Estimated by a model fitted to DFT

Compound	Method	Remark	Work of separation W_sep [J/m²]
P-4m2 AlInAs2(100) [zincblende (110)] on Fm-3m CaTe(100)	ML-predicted r2SCAN+rVV10	-	0.34
rutile-type IrO2(101) deposited on rhombohedral LiRhO2(0001)	ML-predicted r2SCAN+rVV10	this method failed a lab check: work of separation	1.05
orthorhombic Nb2B3(010) deposited on cubic ScPt3(100)	ML-predicted r2SCAN+rVV10	-	4.78
hexagonal YB2(10-11) deposited on cubic PbTe(100)	ML-predicted r2SCAN+rVV10	this method failed a lab check: work of separation	1.43
cubic Fe(110) deposited on hexagonal Zr3Al3C5(0001)	ML-predicted r2SCAN+rVV10	-	3.14
rhombohedral HgIn(10-14) deposited on hexagonal AlN(0001)B	ML-predicted r2SCAN+rVV10	this method failed a lab check: work of separation	1.36
Cmcm Pd3S(111) on I41md NbAs(101)	ML-predicted r2SCAN+rVV10	-	3.04
cubic MgSe(100) deposited on tetragonal Cu2CdSiTe4(001)	ML-predicted r2SCAN+rVV10	-	0.37